Machine-learning estimates, not calculations

I-42d MgSiAs2(100) on 4H SiC(10-10); ML-predicted r²SCAN+rVV10; work of separation: 2.4 J/m²
film of HoTl (110) on BaO2 (001); ML-predicted r²SCAN+rVV10 (remark: this method failed a lab check: work of separation); work of separation: 3.6 J/m²
Im-3m Li(111) on Pnma SrCaGe(001); ML-predicted r²SCAN+rVV10 (remark: this method failed a lab check: work of separation); work of separation: 1 J/m²
film of Pd3Sn (111) on Zr2Si (001); ML-predicted r²SCAN+rVV10; work of separation: 3.6 J/m²
film of Nb2O5 (100) on Na3Sb (10-10); ML-predicted r²SCAN+rVV10; work of separation: 0.9 J/m²
R-3 ScCl3(0001) on P21/m V2O5(001); ML-predicted r²SCAN+rVV10; work of separation: 0.2 J/m²
Nb(110) on Y2Si2O7(111) (thortveitite structure); ML-predicted r²SCAN+rVV10 (remark: this method failed a lab check: a work of adhesion's change between two substrates); work of separation: 1.5 J/m²
film of TbHg (110) on CaGeN2 (100); ML-predicted r²SCAN+rVV10 (remark: this method failed a lab check: work of separation); work of separation: 2.6 J/m²
film of ZrPtGe (001) on Zr3Al3C5 (0001); ML-predicted r²SCAN+rVV10; work of separation: 3 J/m²
film of LaOF (101) on Ba2NF (0001); ML-predicted r²SCAN+rVV10; work of separation: 0.9 J/m²
film of TlInSe2 (100) on BaWO4 (101); ML-predicted r²SCAN+rVV10; work of separation: 0.2 J/m²
Im-3m Mo(100) on P4/mmm MnPt(001); ML-predicted r²SCAN+rVV10; work of separation: 4.3 J/m²
R-3c InF3(0001) on Fd-3m C(111); ML-predicted r²SCAN+rVV10; work of separation: 1.1 J/m²
film of AlInN2 (110) [wurtzite (10-10)] on CaSb2O6 (10-11); ML-predicted r²SCAN+rVV10; work of separation: 1.7 J/m²
film of Zr3Te (100) on Fe4N (100); ML-predicted r²SCAN+rVV10; work of separation: 3.3 J/m²
film of hexagonal Co (0001) on Hf3AlN (001); ML-predicted r²SCAN+rVV10; work of separation: 4 J/m²
film of CoPt (100) on Sr2GeSe4 (100); ML-predicted r²SCAN+rVV10 (remark: this method failed a lab check: work of separation); work of separation: 1.6 J/m²
film of Ba5Sb4 (201) on InGaSb2 (100) [zincblende (110)]; ML-predicted r²SCAN+rVV10; work of separation: 1 J/m²
film of In (101) on CaCO3 (0001); ML-predicted r²SCAN+rVV10 (remark: this method failed a lab check: work of separation); work of separation: 0.3 J/m²
film of RhSi (111) on PrB6 (111); ML-predicted r²SCAN+rVV10; work of separation: 2.6 J/m²
film of ZrB2 (0001) on orthorhombic CsPbBr3 (010); ML-predicted r²SCAN+rVV10 (remark: this method failed a lab check: work of separation); work of separation: 2 J/m²
film of AlAs (100) on ZnGa2O4 (100); ML-predicted r²SCAN+rVV10; work of separation: 3.1 J/m²
film of Sm (0001) on Ta2AlC (0001); ML-predicted r²SCAN+rVV10; work of separation: 3.6 J/m²
film of TaRu (110) on RbPrSe2 (0001); ML-predicted r²SCAN+rVV10 (remark: this method failed a lab check: work of separation); work of separation: 0.4 J/m²
film of Nb2C (100) on Rb2CaH4 (001); ML-predicted r²SCAN+rVV10 (remark: this method failed a lab check: work of separation); work of separation: 0.7 J/m²
film of Ti3Se4 (10-10) on LiPd (0001); ML-predicted r²SCAN+rVV10; work of separation: 1.7 J/m²
Pm-3m CuAu3(100) on P42/mnm MnF2(100); ML-predicted r²SCAN+rVV10 (remark: this method failed a lab check: work of separation); work of separation: 0.6 J/m²
film of Ag (100) on Gd3BiO3 (20-1); ML-predicted r²SCAN+rVV10 (remark: this method failed a lab check: work of separation); work of separation: 1.7 J/m²
film of Cu6Sn5 (110) on MnPd (001); ML-predicted r²SCAN+rVV10; work of separation: 2.8 J/m²
NbN (001) (rock salt structure)/Au (001) interface; ML-predicted r²SCAN+rVV10 (remark: this method has passed no lab check, and failed one on pairs that react); work of separation: 1.9 J/m²
film of Ti2InN (0001) on orthorhombic CsPbBr3 (010); ML-predicted r²SCAN+rVV10 (remark: this method failed a lab check: work of separation); work of separation: 2.1 J/m²
film of monoclinic MoO2 (10-1) on W5Si3 (101); ML-predicted r²SCAN+rVV10; work of separation: 2.7 J/m²